compound & method & remark & φBn [eV] \\
\hline
YSi2(001) (I4_1/amd)/BiFeO3(11-20) (R3c) interface & ML-r²SCAN+rVV10 with HSE06 band edges & this method failed a lab check & 0.92 \\
Pm-3m VTc(111) on Fm-3m CaTe(100) & ML-r²SCAN+rVV10 with HSE06 band edges & this method failed a lab check & 0.48 \\
Imm2 Cu2SnTe3(010) on Fm-3m HgF2(110) & ML-r²SCAN+rVV10 with HSE06 band edges & this method failed a lab check & -0.08 \\
Ru7B3(10-10) (P6_3mc)/BaCl2(001) (Pnma) interface & ML-r²SCAN+rVV10 with HSE06 band edges & this method failed a lab check & 2.39 \\
Fm-3m Ni(111) on Aea2 Si2CN4(100) & ML-r²SCAN+rVV10 with HSE06 band edges & this method failed a lab check & 3.28 \\
Ti6O(0001) (P-31c)/PdSe(100) (P4_2/mbc) interface & ML-r²SCAN+rVV10 with HSE06 band edges & this method failed a lab check & 0.15 \\
TiTc(100) (Pm-3m)/Ge2As2Te5(0001) (P-3m1) interface & ML-r²SCAN+rVV10 with HSE06 band edges & this method failed a lab check & 0.08 \\
HoTl(110) (Pm-3m)/BaSe(100) (Fm-3m) interface, fit 2 & ML-r²SCAN+rVV10 with HSE06 band edges & this method failed a lab check; 4f levels left out & 0.19 \\